Machine-learning estimates for real and hypothetical materials (not first-principles results)

## Pm-3m NbO(110) on P-3m1 TiS2(0001)
ML-r²SCAN+rVV10 with HSE06 band edges results
remark: this method failed a lab check
n-type Schottky barrier: 0.15 eV

## BiGeTe3 in R-3, neutral Te vacancy, Te-rich
ML-r²SCAN+D4 results
ΔEf: 1.37 eV

## Cd7GaCu16Ni2Pd2O36 in I4mm, #107
ML-r²SCAN+U results
elastic shear modulus: 52 GPa

## NbAl8Zn3Hg4 in P-4m2, (001) surface
ML-DFT (r2SCAN) results
surface energy γ: 0.49 J/m²

## crystalline CrNbN2 on amorphous Al2O3
ML-DFT (r2SCAN) results
remark: a learned potential made the glass
rigid work of separation: 1.52 J/m²

## lead zinc tungsten oxide PbZn11W12O48 in C2, #5, (10-1) surface plane
ML-DFT (r2SCAN) results
ionization potential: 7.12 eV

## barium sulphide in P4_2/m, #84, N_S defect, growth conditions most conducive to defect formation
ML-r²SCAN with HSE06 band edges results
remark: further charges may be stable
defect formation energy E^f for a mid-gap Fermi level: 1.82 eV

## Pnma LaGaO3(001) on I4/mmm Sr2TiO4(001), fit 2
ML-r²SCAN+rVV10 with HSE06 band edges results
valence-band edge of LaGaO3 above that of Sr2TiO4: -0.82 eV

## interface of In0.375Al0.0625Ga0.5625P with InAsP (P fraction 0.5), coherently strained to (001)-oriented GaAs0.8125P0.1875
ML-HSE06 + SOC results
remark: this method failed a lab check
conduction-band edge of InAs0.5P0.5 above that of In0.375Al0.0625Ga0.5625P: -0.65 eV

## calcium lead sulfide CaPbS3 in Pnma, #62
ML-DFT (r2SCAN) results
lattice contribution to the thermal conductivity at 300 K (directional average, single isotope per element, r2SCAN + BTE): 1.33 W m-1 K-1

## Pd2Si in contact with 6H-SiC(000-1)
ML-DFT (r2SCAN) results
γ_int: 1.84 J/m²

## NiBiN2O in P-1
ML-DFT (r2SCAN) results
electronic part of the relative permittivity (εel): 7.62